Estimates from a network trained on simulations (not calculations):

crystal	symmetry	case	functional	remark	defect formation energy E_f (E_F at midgap, most favorable chemical potentials) [eV]
Cu₂CdGeTe₂Se₂	C2	Agᵢ	an ML model of the study of a defect (r2SCAN+rVV10, against HSE06's band edges)	further charges may be stable	1.12